To the reader: each result here is what a machine-learned model estimates the named functional would give, not a calculation or measurement. Some random noise has been added.

With the estimated r2SCAN functional, the segregation energy (negative when the best interface site is more stable than a site inside the semiconductor) for the Ti interstitial at the junction of Na and Si(001) (remark: an idealized interface) works out to -1.1 eV.
According to estimated r2SCAN, the segregation energy for one Zr atom in an interstitial position located at the Si(001)/PdSn3 boundary (remark: an idealized interface) equals about -2.21 eV.
For a single As atom replacing Ge at the junction of Li and Ge(110) (remark: an idealized interface), the dopant segregation energy at the estimated r2SCAN level of theory is -1.59 eV.
At the estimated r2SCAN level, the segregation energy (minimum dopant energy over interface sites minus its energy within the semiconductor) for In on a host lattice site where Zr2Si (relaxed from COD 2310931) meets Si(111) (remark: an idealized interface) is -1.3 eV.
Note that the estimated r2SCAN dopant segregation energy for N on the Si sublattice located at the Si(111)/MgGa2 boundary (remark: an idealized interface) is -1.8 eV.
Here the segregation energy (dopant energy at the best interface site minus that inside the semiconductor) for an interstitial Pt atom in the interfacial region of Ti/SiGe(110) (remark: an idealized interface) is given by estimated r2SCAN as -2.62 eV.
What does estimated r2SCAN give for the segregation energy (dopant energy at the best interface site minus that inside the semiconductor) of substitutional Al at an interface site in the Pd (fcc)/Ge(001) stack (remark: an idealized interface)? -0.8 eV.
Within the estimated r2SCAN approximation, the interface segregation energy (lowest-energy interface site minus semiconductor bulk site) for one In atom in place of a host Si atom at the TiAl2 (relaxed from COD 1528043)/Si(110) interface (remark: an idealized interface) takes the value -1.7 eV.
Method: estimated r2SCAN; property: segregation energy per atom (most stable interface position minus a position inside the semiconductor); structure: a single Ru interstitial at the boundary between Si(001) and a film of CuSe2 (relaxed from COD 4105298) (remark: an idealized interface); value: about -1.2 eV.
Going by estimated r2SCAN, the segregation energy (energy change on moving the dopant from inside the semiconductor to its most stable interface site) for B on the Si sublattice at the CoSi/Si(110) interface (remark: an idealized interface) should be -0.4 eV.
We consider one Mo atom in an interstitial position sitting between the TiNi3 film and the Si(111) surface (remark: an idealized interface), for which the estimated r2SCAN best-site segregation energy is -3.49 eV.
With estimated r2SCAN, the interfacial segregation energy (energy at the preferred interface site, taking the semiconductor interior as zero) for one Zn atom in place of a host Ge atom at an interface site in the LaGe (relaxed from COD 7222537)/Ge(001) stack (remark: an idealized interface) is -0.87 eV.
